Surrogate-model predictions

formula, symmetry, system, functional, remark, result
fluorite CaF2, -, nearest-neighbour configuration of interstitial F and one Si atom in place of a host F atom, ML-HSE06, -, binding energy (positive if they attract) (Si_F(+3) + F_i(-1) → Si_F–F_i(+2)) 3.72 eV
Si-I, -, Cr_i defect in the first coordination shell of one Cl atom in an interstitial position, surrogate HSE06, -, binding energy (Fermi level at the conduction band's bottom) 1.07 eV
zinc-blende GaAs, -, Te substituting for As paired with a Zr_Ga substitution, ML-estimated HSE06, -, energy released by the reaction Te_As(+1) + Zr_Ga(+1) → Te_As–Zr_Ga(+2) -0.34 eV
wurtzite ZnO, -, Ga substituting for O and F at an interstitial site on neighbouring sites, ML-predicted HSE06, shallow levels aren't counted, position of the 0/-2 level above the VBM 2.43 eV
sinoite (Si2N2O), -, Re at a site normally held by Si directly beside the Si vacancy, surrogate HSE06, shallow levels aren't counted, energy of the 0/-1 transition above the valence band top 2.29 eV
α-Al2O3, R-3c, Li_Al-Y_Al complex, ML-estimated HSE06, shallow levels aren't counted, transition level above valence band (+1/0) 0.83 eV
4H-SiC, -, Be_i-O_i pair, ML-predicted HSE06, -, neutral-state association energy 2.09 eV
wurtzite GaN, P63mc, complex of the P_Ga substitutional defect and Ga at an interstitial site at nearest-neighbour separation, estimated HSE06, -, binding energy (positive if they attract) (P_Ga(0) + Ga_i(+1) + e⁻ → P_Ga–Ga_i(0)) 2.38 eV
TiSi2, Fddd, "F migration by the interstitial mechanism, C54", surrogate r2SCAN, -, migration enthalpy 0.84 eV
β-Ga2O3, -, complex of boron at a gallium site and germanium on the gallium site, estimated HSE06, shallow levels aren't counted, ε(+2/+1) above the valence band maximum 0.29 eV
α-quartz SiO2, -, interstitial F next to interstitial K, ML-predicted HSE06, -, binding energy (positive if they attract) (between neutral defects) 6.95 eV
rhombohedral LaAlO3, -, molybdenum substituting for lanthanum next to substitutional silicon on the aluminum sublattice, surrogate HSE06, -, neutral binding energy 0.88 eV
monoclinic ZrO2, -, Li interstitial as a nearest neighbour of As occupying one Zr site, ML-predicted HSE06, shallow levels aren't counted, transition level above valence band (+2/0) 2.98 eV
zinc-blende BAs, -, Si-on-As substitution paired with Ba at a site normally held by B at nearest-neighbour distance, surrogate HSE06, shallow levels aren't counted, ε(0/-1) above the valence band maximum 1.18 eV
m-HfO2, -, V_Hf vacancy paired with an O atom at an interstitial site, ML-HSE06, -, binding energy (positive if they attract) (v_Hf(-4) + O_i(-2) → v_Hf–O_i(-6)) -0.61 eV
bixbyite In2O3, Ia-3, tantalum atom occupying an indium site beside phosphorus substituting for oxygen, estimated HSE06, shallow levels aren't counted, ε(+5/+3) above the valence band maximum 1.1 eV
germanium, -, single Au atom replacing Ge in the first coordination shell of one Sb atom in place of a host Ge atom, ML-HSE06, -, binding energy at E_F = the conduction band's bottom 0.78 eV
hexagonal La2O3, P-3m1, Al replacing a La atom paired with a Be atom at an interstitial site, estimated HSE06, -, energy released by the reaction Al_La(0) + Be_i(+2) → Al_La–Be_i(+2) 0.79 eV
GaP, F-43m, "Mo in interstitial configuration in charge state +2, zinc-blende", ML-predicted r2SCAN, -, diffusion barrier 1.29 eV
cubic Y2O3, Ia-3, complex of a Be_Y substitution and a F atom at an interstitial site, surrogate HSE06, -, neutral complex dissociation energy 1.34 eV
InGaZnO4, P2/m, "nearest-neighbor pair of O replacing a Zn atom and Mg replacing a Zn atom, an ordered alloy", ML-estimated HSE06, -, binding energy for all-neutral constituents 0.26 eV
"Hf0.5Zr0.5O2 in hafnia's polar orthorhombic form, with Hf and Zr in alternate (001) planes", -, first-neighbour pair formed by the Si-on-Hf substitution and one O atom in an interstitial position, ML-predicted HSE06, -, pair binding energy for a Fermi level at the conduction band's bottom -0.31 eV
wurtzite AlN, P63mc, manganese substituting for aluminum next to silicon substituting for nitrogen, ML-predicted HSE06, -, charge-neutral pair binding energy 1.73 eV
tetragonal SnO, -, nearest-neighbour configuration of one Mn atom in an interstitial position and substitutional N on the O site, ML-predicted HSE06, shallow levels aren't counted, +2/+1 level relative to the VBM 0.45 eV
Y3Al5O12, -, "B_i carrying total charge +1, garnet", ML-predicted r2SCAN, -, rate-limiting migration barrier 1.31 eV
zinc-blende SiGe, F-43m, "vanadium (V, which isn't a vacancy) on Ge's site next to Zn on Si's site, an ordered alloy", estimated HSE, -, binding energy (positive if they attract) (vanadium_Ge(+1) + Zn_Si(-1) → vanadium_Ge–Zn_Si(0)) 0.84 eV
TiO2, P42/mnm, "iron hopping via vacancies, rutile, on Ti's site, paired with a vacancy of Ti, charge -3", surrogate r2SCAN, -, migration barrier 1.83 eV
rutile SnO2, P42/mnm, Co_i defect as a nearest neighbour of C on the O sublattice, ML-predicted HSE06, -, "complex binding energy, C_O(-1) + Co_i(+1) → C_O–Co_i(0) 1.37 eV"
ceria (CeO2), Fm-3m, single O vacancy directly beside P on the Ce sublattice, ML-predicted HSE06, shallow levels aren't counted, energy of the +3/+1 transition above the valence band top 2.7 eV
2H-WSe2, P63/mmc, nearest-neighbor pair of a La atom occupying a W site and La at a W site, ML-estimated HSE06, shallow levels aren't counted, transition level above valence band (-1/-2) 0.98 eV
hexagonal GeO2, -, F on O's site next to interstitial Cr, ML-HSE06, -, binding energy with pair and constituents neutral 2.31 eV
C, Fd-3m, beryllium replacing a carbon atom next to a beryllium atom occupying a carbon site, estimated HSE06, -, neutral-state association energy 4.23 eV